Crystal, Space group, Case, Method, Remark, Result
B-terminated CuAl2-structured Ta2B(001) covered by Fe(110), -, -, ML-r2SCAN+rVV10, this method failed a lab check, separation work 5.0 J/m2
Sn3N4, Fd-3m, V on Sn's site, ML-DFT-HSE06, further charges may be stable, charge-state transition level (+1/0) referenced to the VBM 1.0 eV
"β-Al1.5In0.5O3/β-Al0.5In0.25Ga1.25O3, strained to β-Al0.5In0.5GaO3 (010)", -, -, an ML model of a dielectric-dependent hybrid + spin-orbit coupling, this method failed a lab check, band offset CBM(β-Al0.5In0.25Ga1.25O3) − CBM(β-Al1.5In0.5O3) -0.6 eV
(3-1-21) Eu6SbO12 surface, "R-3, No. 148", -, ML-DFT-r2SCAN, -, work function 5.2 eV
glassy Zr0.42Te0.2Hf0.21La0.17O1.915, -, -, ML-r2SCAN+rVV10, a learned potential made the glass, density ρ 6.3 g/cm³
AlCd2Si3AsS6, "Fdd2, No. 43", -, ML-r2SCAN+rVV10, -, electron effective mass m* 0.6 mₑ
MgCd2Te2O9, "P6_3/mmc, No. 194", -, ML-G0W0 with spin-orbit coupling, -, predicted band gap 3.7 eV
(20-21) WReSi2 surface, "P-6m2, No. 187", -, ML-DFT-r2SCAN, -, surface formation energy 2.6 J/m2
Ca3CoO4, "Pmmm, No. 47", -, ML-DFT-r2SCAN, -, modulus of elasticity in shear 78 GPa
ordered Ir2ZnSn0.5Ge0.5, "P4/mmm, No. 123", -, ML-DFT-r2SCAN, -, predicted band gap 0.0 eV
1L Bi2Te3 on a graphite electrode, -, -, ML-r2SCAN+rVV10, -, energy per unit area to separate the interface into unrelaxed slabs 0.3 J/m2
glassy Ti0.6Hf0.2Al0.2O1.9, -, -, ML-r2SCAN+rVV10, a learned potential made the glass, density ρ 5.1 g/cm³
Sr2Si2O5(OH)2·H2O, Fdd2, "O migration by the vacancy mechanism, charge: -2, path: the easiest", ML-r2SCAN on a learned potential's paths, -, migration barrier 0.7 eV
"amorphous Al2O3 with a largely disordered Pb3Ru metal gate, with 2 interfacial O atoms per nm²", -, -, ML-DFT-r2SCAN, a learned potential made the glass, work per unit area to separate the interface without relaxation 1.0 J/m2
(101) Ca8Al2Bi surface, "Immm, No. 71", -, an ML model of the study of adsorption in HSE06 (starting from r2SCAN's structures), -, O adsorption energy (HSE06) -2.9 eV
ScIr2–Ge(001) interface, -, -, ML-DFT-r2SCAN, -, interfacial energy 0.3 J/m2